Surrogate-model predictions

wurtzite GaN in P63mc, S on N's site next to interstitial Cu by ML-estimated HSE06 (remark: shallow levels aren't counted) => transition level for +2/0 relative to the VBM 2.57 eV
rutile TiO2, Al_Ti-In_Ti pair by ML-HSE06 (remark: shallow levels aren't counted) => E(+1/0) − E_VBM 0.37 eV
α-Al2O3, Si on the O sublattice adjacent to one Zn atom in place of a host Al atom by ML-estimated HSE06 (remark: shallow levels aren't counted) => thermodynamic charge transition level (-1/-2) from the valence band 4.82 eV
cubic Y2O3 in Ia-3, N on O's site next to interstitial Co by estimated HSE06 (remark: shallow levels aren't counted) => E(+4/+2) − E_VBM 1.03 eV
hafnon, HfSiO4, Te substituting for O paired with a missing Si atom by ML-estimated HSE06 (remark: shallow levels aren't counted) => position of the 0/-1 level above the VBM 3.48 eV
rock-salt MgO, substitutional P on the O site next to an interstitial Ni atom by estimated HSE06 (remark: shallow levels aren't counted) => energy of the 0/-1 transition above the valence band top 4.68 eV
rutile GeO2, 1NN complex of a single Ca atom replacing Ge with N on the O sublattice by ML-HSE06 (remark: shallow levels aren't counted) => ε(-2/-3) above the valence band maximum 3.51 eV
ZrSiO4 in I41/amd, F_O-Zn_Zr complex by estimated HSE06 (remark: shallow levels aren't counted) => +1/0 level relative to the VBM 0.52 eV
baddeleyite (ZrO2), complex of silicon on the zirconium site and a nickel interstitial by estimated HSE06 (remark: shallow levels aren't counted) => (+1/0) level measured from the valence band maximum 3.14 eV
bixbyite In2O3, Zn occupying one In site as a nearest neighbour of a single Re atom replacing In by ML-estimated HSE06 (remark: shallow levels aren't counted) => transition level above valence band (+2/+1) 2.29 eV
zinc-blende InP in F-43m, first-neighbour pair formed by one Al atom in place of a host In atom and one As atom in place of a host In atom by ML-HSE06 (remark: shallow levels aren't counted) => ε(+1/0) referenced to the valence band edge 0.86 eV
monoclinic HfO2, In-on-Hf substitution adjacent to one Be atom in an interstitial position by ML-HSE06 (remark: shallow levels aren't counted) => E(+1/-1) − E_VBM 4.62 eV
diamond cubic Si in Fd-3m, O at a site normally held by Si as a nearest neighbour of the Te_Si substitutional defect by ML-predicted HSE06 (remark: shallow levels aren't counted) => ε(+1/0) above the valence band maximum 0.83 eV
wurtzite AlN, nickel at an aluminum site paired with a N_i interstitial by ML-predicted HSE06 (remark: shallow levels aren't counted) => transition level for +2/+1 relative to the VBM 0.86 eV
beta-Si3N4, Lu_Si-O_i pair by ML-predicted HSE06 (remark: shallow levels aren't counted) => ε(+1/0) referenced to the valence band edge 0.29 eV
β-Ga2O3, In on Ga's site next to Sr on Ga's site by ML-predicted HSE06 (remark: shallow levels aren't counted) => E(+1/0) − E_VBM 0.6 eV